These calculated values have been blurred a little, so none is exact.

In this work, the segregation energy from the bulk for substitutional B on Si site 2 of plane 4, with 4 Si nearest neighbors, in sample 26 of an amorphous Ti0.50Si0.50 contact to Si at the approximate r2SCAN (Ansatz, unrelaxed, k points: 4) level is about -0.56 eV.
Evaluating the segregation energy from the bulk for substitutional C on Ge site 24 (7 Ti neighbors) in the amorphous Ti0.50(Si,Ge)0.50 contact layer on Si0.5Ge0.5 (wide sample 6) with approximate HSE06 + SOC gives about -0.67 eV.
Our approximate HSE06 + SOC estimate of the segregation energy from the bulk for sample 4 of Si0.5Ge0.5 contacted by amorphous Ti0.33(Si,Ge)0.67 with the Si atom at site 1 of plane 4 (adjacent to 1 Ge and 3 Si) replaced by Sb is about -0.1 eV.
The approximate HSE06 + SOC result for the segregation energy from the bulk of P for Ge in the film (site 6, with 7 Ti, 1 Ge and 1 Si as neighbours) at a contact of amorphous Ti0.50(Si,Ge)0.50 on Si0.5Ge0.5, sample 4 is -1.2 eV.
Approximate r2SCAN (Ansatz, unrelaxed, k points: 4) predicts the segregation energy from the bulk for Ga_Si in the film at the a-Ti0.50Si0.50/Si interface (sample 6, site 1, neighbors: 2 Ti, 4 Si) to be -0.74 eV.
[approximate r2SCAN (VASP, relaxed)] The segregation energy from the bulk for Sn for Si in the film (site 8, with 8 Ti and 1 Si as neighbours) at a contact of amorphous Ti0.62Si0.38 on Si, sample 2 is about 0.8 eV.
Note on interstitial As in the amorphous film of an a-Ti0.50Si0.50/Si contact (site 3, 1 Ti and 6 Si neighbors, wide sample 2): segregation energy from the bulk with approximate HSE06 + SOC is -1.06 eV.
The approximate r2SCAN (VASP, relaxed) prediction for the segregation energy from the bulk of substitutional P on Si site 1 of plane 4, with 4 Si nearest neighbors, in sample 3 of an amorphous Pt0.50Si0.50 contact to Si is about -0.79 eV.
At the approximate HSE06 + SOC level, the segregation energy from the bulk for As for Si in the film (site 23, with 7 Ti and 2 Si as neighbours) at a contact of amorphous Ti0.50Si0.50 on Si, wide sample 7 is about -0.48 eV.
